formula  symmetry  case  method  remark  result
orthorhombic Mo₂GaB₂  Immm  B vacancy migration, path: the easiest  ML-r2SCAN on a learned potential's paths  -  migration energy 1.37 eV
orthorhombic PtSe(011)  Pnma  -  an ML model of the study of adsorption in HSE06+D4 (starting from r2SCAN's structures)  -  HSE06+D4 adsorption energy of hydrogen -0.34 eV
orthorhombic Ba₂La₂SnS₃  Pmma  -  ML-DFT (PBEsol)  -  B0 52 GPa
rhombohedral Ba₈Ga₁₅Si₄  R3m  interchange of one Si atom and one Ba atom, charge: 0  ML-DFT (r2SCAN)  -  close anti-site pair energy 2.68 eV
Ti3TaB3Sb2  P21/m  -  ML-DFT (r2SCAN)  -  shear modulus μ 70 GPa
P-6m2 WN(0001) on P-3m1 PtSe2(0001)  -  -  ML-r2SCAN+rVV10  this method failed a lab check  separation work 2.32 J/m^2
monoclinic CdCO₃·H₂O  C2/c  -  ML-hybrid DFT (HSE06)  -  estimated band-gap energy 5.26 eV
tetragonal MnCoNi₆(101)  P4/mmm  -  ML-DFT (r2SCAN)  -  work function φ 4.43 eV